Surrogate-model predictions

## monoclinic HfO2, interstitial Hf atom with Y substituting for Hf as its nearest neighbour
ML-predicted HSE06 results
remark: shallow levels aren't counted
+3/+2 charge-state transition energy above the VBM: 3.68 eV

## wurtzite GaN, Br on N's site next to C on N's site
ML-HSE06 results
binding energy evaluated at the conduction band's bottom: 0.47 eV

## 3C-SiC (F-43m), first-neighbour pair formed by Na substituting for Si and F at an interstitial site
ML-HSE06 results
remark: shallow levels aren't counted
transition level above valence band (-1/-2): 1.66 eV

## wurtzite BeO, P_O bound to a nearest-neighbour O vacancy, q = -1
ML-predicted r2SCAN results
migration barrier: 5.41 eV